Estimated by a model fitted to DFT

Within surrogate r2SCAN+rVV10, cubic La2O3(110) deposited on orthorhombic NdScO3(100) is found to have a work of separation of 1.55 J/m2.
cubic Ir(111) deposited on orthorhombic TlI(010) was studied in surrogate r2SCAN+rVV10 (remark: this method failed a lab check: work of separation), where its work of separation equals 1.03 J/m2.